{"formula": "melt-quenched amorphous TeYScOxNy (Te:Y:Sc = 55:35:10, O:N = 88:12)", "xc": "ML-r2SCAN", "remark": "a learned potential made the glass", "estimated bandgap with tail states [eV]": 2.54}
{"formula": "amorphous As33Ge24Te30Se13", "xc": "ML-r2SCAN+D3", "remark": "a learned potential made the glass", "estimated bandgap without tail states [eV]": 1.13}
{"formula": "melt-quenched amorphous As26Ga18S56", "xc": "ML-HSE06", "remark": "a learned potential made the glass", "estimated bandgap without tail states [eV]": 2.37}
{"formula": "melt-quenched amorphous Ge0.51Mg0.49O1.51", "xc": "ML-HSE06", "remark": "a learned potential made the glass", "estimated bandgap with tail states [eV]": 4.56}